Estimated by a model fitted to DFT

- F-43m CdTe(110) on Im-3 CoSb3(110): ML-r2SCAN+rVV10 work of separation 0.88 J/m²
- monoclinic Ta6S (001) on a tetragonal VNi3 (101) substrate: ML-r2SCAN+rVV10 work of separation 5.19 J/m²
- P4/mmm K2PdCl4(201) on Pm-3m CsPbF3(100): ML-r2SCAN+rVV10 work of separation 0.32 J/m²
- La(001) on WO2(100) (tugarinovite structure): ML-r2SCAN+rVV10 (remark: this method has passed no lab check, and failed one on pairs that react) work of separation 2.48 J/m²
- monoclinic Ir4Si5 (001) on a Fe2P-type Pd2Si (11-21) substrate: ML-r2SCAN+rVV10 work of separation 2.9 J/m²
- monoclinic MgV2O6 (10-1) on an orthorhombic Ag2SiO3 (001) substrate: ML-r2SCAN+rVV10 work of separation 0.57 J/m²
- Sr-terminated orthorhombic perovskite-type SrHfO3 (010)–Li (110) interface: ML-r2SCAN+rVV10 (remark: this method failed a lab check: a work of adhesion's change between two substrates) work of separation 0.96 J/m²
- P4/mmm FeNi(101) on P63/mmc CuS(0001): ML-r2SCAN+rVV10 work of separation 2.7 J/m²
- Cu3Au-type VIr3 (100) on a CsCl-type HoMg (100) substrate: ML-r2SCAN+rVV10 work of separation 4.69 J/m²
- α-Ti3AlC2 (0001) on a hexagonal K3P (10-10) substrate: ML-r2SCAN+rVV10 (remark: this method failed a lab check: work of separation) work of separation 0.61 J/m²
- hexagonal BaAg5 (10-10) on a NaCl-type InTe (100) substrate: ML-r2SCAN+rVV10 work of separation 1.24 J/m²
- Pm-3n W(110) on R-3m PtTe(0001): ML-r2SCAN+rVV10 work of separation 2.27 J/m²
- orthorhombic CoB (001) on a cubic ScS (100) substrate: ML-r2SCAN+rVV10 work of separation 2.3 J/m²
- Pm-3m NdCd(110) on I4/mmm HfH2(112): ML-r2SCAN+rVV10 work of separation 2.06 J/m²
- tetragonal ZrH2 (101) on a hexagonal YGa2 (10-11) substrate: ML-r2SCAN+rVV10 work of separation 1.96 J/m²
- Pm-3m TiRe(111) on Pm-3m TbMg(110): ML-r2SCAN+rVV10 work of separation 3.09 J/m²